ML-r2SCAN+rVV10 gives Cs2PaS3 in C2/m a valence-band hole effective mass of 44 m₀.
ML-DFT (r2SCAN) predicts that Ca$_5$Si$_3$ on a Ge(111) substrate has an interface energy per unit area of -0.13 J m⁻².
ML-DFT (r2SCAN) gives the (100) facet of AgGdTe$_2$ in No. 113 a VBM depth below vacuum of 5.54 eV.
ML-r2SCAN+rVV10 with HSE06 band edges gives P4/nmm LiOH(001) on Pnma MoO3(100) a VBO (LiOH relative to MoO$_3$) of 2.12 eV.
ML-r2SCAN+D3 gives amorphous Ge41Sb20S39 (remark: a learned potential made the glass) an energy of formation of -0.08 eV/atom.
ML-r2SCAN+rVV10 predicts that amorphous P78H17N5 at 1.824 g/cm³ (remark: a learned potential made the glass) has an elastic modulus (E) of 37.0 GPa.
ML-DFT (r2SCAN) gives AgZrF5 in R3m a valence-band hole effective mass of 15.8 m₀.
ML-r2SCAN+rVV10 with HSE06 band edges gives tellurium substituting for lithium in AlLiP$_2$S$_6$ in No. 5 (in the growth that favours it most) (remark: further charges may be stable) an E$_{form}$ (E$_F$ at midgap) of 1.47 eV.
ML-DFT (r2SCAN) gives Sn$_3$Ti$_2$S$_4$O$_6$ in No. 186 an elastic shear modulus of 31.3 GPa.
an ML model of a learned potential gives amorphous GaSrScON (26.5 at.% Ga, 18.1 at.% Sr, 1.9 at.% Sc, 39 at.% O and 14.4 at.% N) a dens. of 4.34 g/cm3.
ML-hybrid DFT (HSE06) predicts that iridium substituting for sulfur in ZnAgAsS$_4$ in No. 33 (remark: further charges may be stable) has a (0/-) defect level above the top of the valence band of 1.61 eV.
ML-r2SCAN+rVV10 gives a film of rhombohedral RbLaSe$_2$(0001) on tetragonal BaS$_3$(101) (remark: this method failed a lab check) a work of separation W$_{sep}$ of 0.49 J m⁻².
ML-r2SCAN+rVV10 gives the (10-1) facet of MnBiBS$_4$ in No. 4 (from the bulk band edges) a VBM depth below vacuum of 5.51 eV.
ML-DFT-PBEsol gives the (10-12) surface of AlTi4As3 in P63/mmc a γ$_{surf}$ of 1.58 J m⁻².
ML-r2SCAN+rVV10 with HSE06 band edges predicts that a magnesium monovacancy in ZnMg$_4$Se$_5$ in No. 82 (in the growth that favours it most) (remark: further charges may be stable) has an E$_{form}$ (E$_F$ at midgap) of 1.67 eV.
ML-DFT (r2SCAN) gives Mg$_3$Zn$_4$Te$_2$Ga$_2$ in No. 164 an elastic shear modulus of 20.7 GPa.
ML-DFT (r2SCAN) predicts that amorphous tantalum gallium niobium oxide (Ga/(Ta+Ga+Nb) = 0.06, Nb/(Ta+Ga+Nb) = 0.04) (remark: a learned potential made the glass) has a DC dielectric constant of 18.3.
ML-DFT (r2SCAN) predicts that AuCu$_8$Al$_7$Ta$_5$Ca$_3$ in No. 164 has an electron-phonon resistivity at 300 K of 56 uOhm cm.
ML-r2SCAN+rVV10 gives Tl$_3$K$_3$As$_2$Se$_6$ in No. 160 (at 300 K) a κ$_L$ (isotopically pure) of 0.290 W/(m·K).
an ML model of a dielectric-dependent hybrid with spin–orbit coupling gives a PbTiO$_3$/LaSc$_{0.25}$Al$_{0.75}$O$_3$ heterostructure on a (001) KSbO$_3$ substrate (remark: this method failed a lab check) a CBO (LaAl$_{0.75}$Sc$_{0.25}$O$_3$ relative to PbTiO$_3$) of 2.45 eV.
ML-r2SCAN with HSE06 band edges gives ZrVSi on an InGaAs$_2$(001) substrate (remark: this method failed a lab check) an n-type Schottky barrier height of -0.14 eV.
ML-r2SCAN and HSE06 predicts that Cd$_3$O$_2$F$_2$ in No. 14 has a static relative permittivity of 12.1.
ML-r2SCAN with hybrid band edges gives a-Ca$_{0.6}$Si$_{0.4}$O$_{1.4}$/Si (remark: a learned potential made the glass; this method failed a lab check) an electron injection barrier of 1.96 eV.
ML-DFT (r2SCAN) predicts that Yb on a H-terminated diamond(001) substrate has an interface energy per unit area of 1.05 J m⁻².